Estimated by a model fitted to DFT

{"formula": "monoclinic HfO2", "sg": "P21/c", "case": "1NN complex of substitutional Mg on the Hf site with the Cr interstitial", "xc": "ML-HSE06", "binding energy associated with Mg_Hf(-2) + Cr_i(0) → Mg_Hf–Cr_i(-2) [eV]": 0.65}
{"formula": "α-quartz SiO2", "case": "P_Si-C_i complex", "xc": "estimated HSE06", "neutral binding energy [eV]": 3.09}
{"formula": "wurtzite AlN", "case": "C on N's site next to interstitial Co", "xc": "surrogate HSE06", "binding energy (attraction positive) for C_N(-1) + Co_i(+1) → C_N–Co_i(0) [eV]": 1.2}
{"formula": "diamond cubic Si", "sg": "Fd-3m", "case": "complex of substitutional Ag on the Si sublattice and In at a Si site", "xc": "ML-HSE06", "stabilization energy of the pair in Ag_Si(+1) + In_Si(0) → Ag_Si–In_Si(+1) [eV]": 1.41}
{"formula": "β-Si3N4", "case": "Sr substituting for Si and C substituting for Si on neighbouring sites", "xc": "estimated HSE06", "binding energy (attraction positive) for C_Si(0) + Sr_Si(-2) → C_Si–Sr_Si(-2) [eV]": 1.38}
{"formula": "zinc-blende GaAs", "case": "Cd atom occupying a Ga site next to substitutional N on the As sublattice", "xc": "ML-HSE06", "Fermi-level-dependent binding energy at the valence band's top [eV]": 0.49}
{"formula": "3C-SiC", "sg": "F-43m", "case": "I on C's site next to O on C's site", "xc": "ML-predicted HSE06", "binding energy when E_F lies at mid-gap [eV]": -0.69}
{"formula": "bixbyite Y2O3", "case": "C_O substitution paired with an Y vacancy", "xc": "surrogate HSE06", "binding energy (positive if they attract) (C_O(0) + v_Y(-3) → C_O–v_Y(-3)) [eV]": 0.9}
{"formula": "wurtzite GaN", "case": "vacancy on the N sublattice and the Cl_N substitutional defect side by side", "xc": "estimated HSE06", "binding energy of the complex formed via Cl_N(+2) + v_N(0) → Cl_N–v_N(+2) [eV]": 0.54}
{"formula": "baddeleyite (ZrO2)", "case": "Be_Zr-Zn_Zr complex", "xc": "ML-predicted HSE06", "neutral binding energy [eV]": 1.51}
{"formula": "bixbyite In2O3", "case": "Hf_In-Ni_i pair", "xc": "ML-HSE06", "association energy for Hf_In(+1) + Ni_i(+1) → Hf_In–Ni_i(+2) [eV]": -0.47}
{"formula": "beta-Ga2O3", "sg": "C2/m", "case": "Zn substituting for Ga beside Mo substituting for Ga", "xc": "estimated HSE06", "binding energy (Fermi level at the host's own trapped hole's level) [eV]": 0.15}
{"formula": "2H-MoS2", "sg": "P63/mmc", "case": "1NN complex of substitutional Ga on the Mo site with Be occupying one Mo site", "xc": "ML-estimated HSE06", "fixed-charge binding energy (q = -3) [eV]": -0.13}
{"formula": "InGaZnO4", "sg": "P2/m", "case": "Ca_In-Sc_In complex, an ordered alloy", "xc": "ML-estimated HSE06", "binding energy (positive if they attract) (Ca_In(0) + Sc_In(0) → Ca_In–Sc_In(0)) [eV]": 0.15}
{"formula": "α-Al2O3", "case": "C on Al's site next to interstitial Ni", "xc": "ML-HSE06", "energy lowering upon pairing, C_Al(-3) + Ni_i(-1) → C_Al–Ni_i(-4) [eV]": 3.74}
{"formula": "HfZrO4", "sg": "Pc", "case": "Ga on Hf's site next to Sc on Hf's site, an ordered alloy", "xc": "ML-HSE06", "energy gain upon Ga_Hf(0) + Sc_Hf(0) → Ga_Hf–Sc_Hf(0) [eV]": 0.82}
{"formula": "diamond-cubic Ge", "case": "vacancy of Ge next to interstitial Co", "xc": "estimated HSE06", "binding energy at E_F = mid-gap [eV]": 1.48}